Estimates, from a fitted model

For each compound: ML-estimated average volume per atom [Å³]; ML-estimated highest phonon frequency [wavenumbers]
ErP$_{2}$H$_{6}$NO$_{8}$ is 10.23, 2900
Ti$_{13}$As$_{9}$Pt is 16.22, 350
BaBSi$_{4}$N$_{5}$O$_{3}$ (Cmc2$_{1}$, orthorhombic) is 12.21, 1300
KMn2Co3Sb12O30 is 13.28, 770
BaW(PO$_{4}$)$_{2}$ is 13.97, 1200
Ba2N7Cl is 18.29, 2100
GaH$_{9}$C$_{3}$POBr$_{3}$ is 14.71, 2900
Ca$_{2}$Ag$_{9}$Ru$_{3}$ is 18.31, 240
Y2Rh3As5 is 17.71, 250
In$_{3}$Zn$_{2}$CsO$_{7}$ is 14.21, 640
NaFe$_{2}$F$_{6}$ is 12.44, 540
TlSi$_{5}$H$_{7}$Cl$_{2}$ is 17.48, 1900
Cr$_{2}$Se$_{4}$O$_{11}$ is 14.02, 920
S$_{5}$O$_{4}$F$_{22}$ is 14.40, 1200
NdH₅CS₂LiO₈ is 10.97, 3000
MnRb$_{5}$C$_{4}$N$_{3}$O$_{6}$ (P2$_{1}$/c, monoclinic) is 18.57, 1900
Sr$_{3}$Rh$_{2}$P$_{4}$ is 21.9, 390
Cu$_{2}$Cd$_{2}$OF$_{6}$ is 12.32, 650
GaH$_{4}$C$_{6}$BrO$_{2}$ is 13.34, 3400
Na2GaHSi3O9 is 12.61, 1500
Sr6In6SiHg4Se21 is 28.3, 360
Mg$_{7}$Zr$_{2}$H$_{6}$O$_{14}$ is 9.15, 2100
KLa2AsS6 is 25.4, 410
Cu$_{2}$AsSeSO$_{10}$ is 12.73, 1200